Machine-learning estimates, not calculations

Task: estimate the ML-predicted r²SCAN+rVV10 result for La$_2$BiO$_2$(101) [I4/mmm] on Cu$_2$SnS$_3$(010) [Cc] (remark: this method failed a lab check: work of separation).
Answer: ideal work of separation 1.52 J/m^2

Task: estimate the ML-predicted r²SCAN+rVV10 result for SrAg$_5$(10$\bar{1}$0) [P6/mmm] on TaN(10$\bar{1}$0) [P$\bar{6}$m2].
Answer: ideal work of separation 1.84 J/m^2

Q: What does ML-predicted r²SCAN+rVV10 give for Im-3m Mo(111) on P63/mmc Hf(10-10)?
A: The ideal work of separation is 4.46 J/m^2.

Task: estimate the ML-predicted r²SCAN+rVV10 result for Rh(001) on N-ended Ti3AlN(001) (antiperovskite structure) (remark: this method has passed no lab check, and failed one on pairs that react).
Answer: ideal work of separation 4.73 J/m^2

Task: estimate the ML-predicted r²SCAN+rVV10 result for Pt$_2$B(10$\bar{1}$0) [P6$_3$/mmc] on NaBr(100) [Fm$\bar{3}$m] (remark: this method failed a lab check: work of separation).
Answer: ideal work of separation 0.39 J/m^2

Task: estimate the ML-predicted r²SCAN+rVV10 result for Rh(001) in contact with Al-terminated 211 MAX-type Ti$_2$AlC(0001) (remark: this method has passed no lab check, and failed one on pairs that react).
Answer: ideal work of separation 5.66 J/m^2

Q: What does ML-predicted r²SCAN+rVV10 give for P4/mmm NbIr(100) on Fm-3m Pd(111)?
A: The ideal work of separation is 4.79 J/m^2.

Task: estimate the ML-predicted r²SCAN+rVV10 result for ZnAs(010) [Pbca] on KF(100) [Fm$\bar{3}$m].
Answer: ideal work of separation 0.24 J/m^2